| crystal | symmetry | functional | shear modulus [GPa] |
|---|---|---|---|
| Y4MnRh3 | Pm, #6 | ML-r2SCAN | 27.8 |
| Zn3MnS4 | Pmn21, #31 | ML-r2SCAN | 29.5 |
| Sr3AlTe4 | Pm-3m | ML-PBEsol | 19.2 |
| SnAs2Te3 | P3m1 | ML-r2SCAN | 16.3 |
| Cr2Ti2O7 | P21/c | ML-r²SCAN+U | 97 |
| La36N19 | Pbam, #55 | ML-r2SCAN | 25.8 |
| Zn5TeSe4 | I-4m2, #119 | ML-r2SCAN | 28.7 |
| Ca2NiAuGa4 | Amm2, #38 | ML-r2SCAN | 38.4 |
| Y3Pu9Mn6Ni2B4 | R-3m | ML-r2SCAN | 45.6 |
| Tb2Dy3S6 | C2/m | ML-r²SCAN+rVV10 | 52 |
| FeTeO3 | C2/c, #15 | ML-r²SCAN+U | 30.3 |
| Ta3Ti6V3Cu4 | P2/m, #10 | ML-r2SCAN | 54 |
| CrTi2VAg4 | I-4m2, #119 | ML-r2SCAN | 40.3 |
| CuZnInS3 | I-42d | ML-r²SCAN+rVV10 | 29.2 |
| K2CdSnO4 | R-3c, #167 | ML-r2SCAN | 46.2 |
| Ba2CaSi2O6 | R-3m, #166 | ML-r2SCAN | 54 |
| Ni47Ge16B | I4/mmm, #139 | ML-r2SCAN | 92 |
| CdSn2S3 | Cmmm | ML-r2SCAN | 28.5 |
| CuScSnSe3 | Pnma, #62 | ML-r2SCAN | 25.5 |
| La9Si4Sn3Pd8 | P42/m, #84 | ML-r2SCAN | 31.2 |
| LaBO3 | Pnma | ML-r²SCAN+rVV10 | 54 |
| Ga5Cr7O17 | Cmcm, #63 | ML-r²SCAN+U | 80 |
| Si4Sb28Te8As21N3 | P-1, #2 | ML-r²SCAN+rVV10 | 15.4 |
| Fe3Ag | Amm2 | ML-r2SCAN | 47.0 |